Approximate values: calculated results with some random noise added.

We consider a (10-12) grain boundary in ruthenium with sulfur replacing the host atom at the compressed site, for which the approximate r2SCAN (Ansatz, relaxing) segregation energy per defect is -1.39 eV.
The approximate r2SCAN (Ansatz, on a learned potential's structure, mesh ang: 32) data give the segregation energy per defect for the Ru (10-13) grain boundary (structure 2) with vacancies at both the loose and tight sites as -0.6 eV.
In the case of a Σ11(113) CSL boundary in Rh with H occupying interstice 1 in a 2-fold enlarged cell, the segregation energy per defect from approximate r2SCAN is -0.4 eV.
Question: For a Σ13(320) grain boundary in Mo with its roomy atom taken out and its tight atom taken out, what is the segregation energy per defect in approximate r2SCAN (Ansatz, on a learned potential's structure, mesh ang: 32)? Answer: about -1.7 eV.
Within the approximate r2SCAN (Ansatz, relaxing) approximation, the segregation energy per defect for a (20-23) GB in ruthenium decorated with C in void 2, S in void 3 and another S in place of the tightly packed Ru atom takes the value about -0.82 eV.
With exchange and correlation described by approximate r2SCAN (Ansatz, on a learned potential's structure, mesh ang: 32), the segregation energy per defect for the Σ3(111) GB in Cu with a vacancy at the large-volume site and S substituting for Cu at the small-volume site, in a 3× supercell is -0.42 eV.
In approximate r2SCAN, the segregation energy per defect associated with a Σ17(334) grain boundary in Mo with S at interstitial sites 1 and 3 is -2.07 eV.
Result for the C-segregated Σ5(210) GB of Cu (2-fold cell, interstitial position 3), approximate HSE06 (Ansatz, on a learned potential's structure, mesh ang: 24) level, segregation energy per defect: about -1.17 eV.
For the segregation energy per defect for a Σ19(116) grain boundary in W, second form, with H for its roomy atom, the approximate r2SCAN value is 1.16 eV.
Question: For a Σ3(112) grain boundary in Ir with B in hole 1 and S for its roomy atom and Si for its tight atom, what is the segregation energy per defect in approximate r2SCAN (VASP, on a learned potential's structure, mesh ang: 32)? Answer: -1.2 eV.
Within the approximate r2SCAN (Ansatz, relaxing) approximation, the segregation energy per defect for the (134) Σ13 coincidence-site-lattice boundary of molybdenum with an interstitial oxygen atom in hole 3 takes the value about -2.08 eV.
The segregation energy per defect for a Σ3(112) grain boundary in W with F at interstitial site 1, Si at interstitial site 3 and substitutional P at the compressed site, in a 3-fold supercell, according to approximate r2SCAN (Ansatz, on a learned potential's structure, mesh ang: 32), is about -0.09 eV.
Entry for a Σ = 7 (123) boundary in Mo with C inserted into interstice 1: approximate r2SCAN segregation energy per defect = -1.75 eV.
Estimated segregation energy per defect for a (10-12) grain boundary in Ru with its roomy atom taken out (approximate r2SCAN (Ansatz, on a learned potential's structure, mesh ang: 32)): -0.4 eV.
